Machine-learning estimates for known or invented materials.

We ran ML-r2SCAN on a BeCo/InAs(110) Schottky junction and found that its interface energy is 1.15 J m-2.

We ran ML-r2SCAN on a HfNi2Ga/CdTe(001) Schottky junction and found that its interface energy is 0.54 J m-2.

When ErAs on AlGaN2(000-1) is calculated with ML-r2SCAN, the interface energy is 1.62 J m-2.

We ran ML-r2SCAN on a RhTe2/InAs(100) Schottky junction and found that its interface energy is 0.65 J m-2.

When a RuAl/AlN(0001) Schottky junction is calculated with ML-r2SCAN, the interface energy is 2.54 J m-2.

We ran ML-r2SCAN on a NbRh/SiGe(110) Schottky junction and found that its interface energy is -0.10 J m-2.

When a ScH2/InP(100) Schottky junction is calculated with ML-r2SCAN, the interface energy is -0.17 J m-2.

When a Rh2P/BeTe(001) Schottky junction is calculated with ML-r2SCAN, the interface energy is 1.08 J m-2.

When a ScGa/diamond(110) Schottky junction is calculated with ML-r2SCAN, the interface energy is 3.09 J m-2.

When YCu2 on ZnSe(110) is calculated with ML-r2SCAN, the interface energy is -1.13 J m-2.

We ran ML-r2SCAN on an YS/BP(001) Schottky junction and found that its interface energy is 0.64 J m-2.

When a Pt3In/InGaP2(001) Schottky junction is calculated with ML-r2SCAN, the interface energy is 0.08 J m-2.

We ran ML-r2SCAN on a Ni5Ga3/AlN(0001) Schottky junction and found that its interface energy is 2.14 J m-2.

When a NbGa3/AlSb(110) Schottky junction is calculated with ML-r2SCAN, the interface energy is 1.15 J m-2.

When a ScAl3/AlSb(001) Schottky junction is calculated with ML-r2SCAN, the interface energy is 0.89 J m-2.

We ran ML-r2SCAN on TiZn3 on Si(110), with segregated Sc and found that its interface energy is 0.15 J m-2.

When a CuAl/AlN(10-10) Schottky junction is calculated with ML-r2SCAN, the interface energy is 1.97 J m-2.

We ran ML-r2SCAN on a ScNi2Ga/GaAs(110) Schottky junction and found that its interface energy is 0.22 J m-2.

We ran ML-r2SCAN on a TaNi2/Ge(111) Schottky junction and found that its interface energy is 0.69 J m-2.

We ran ML-r2SCAN on a Na/In2AsP(110) Schottky junction and found that its interface energy is -0.88 J m-2.

We ran ML-r2SCAN on a Mg2Cu/AlGaN2(0001) Schottky junction and found that its interface energy is 0.62 J m-2.

When Hf2Pd on AlAs(001) is calculated with ML-r2SCAN, the interface energy is 0.54 J m-2.

When IrAl on CdS(000-1) is calculated with ML-r2SCAN, the interface energy is 1.08 J m-2.

When a TiCu/ZnS(001) Schottky junction is calculated with ML-r2SCAN, the interface energy is -0.52 J m-2.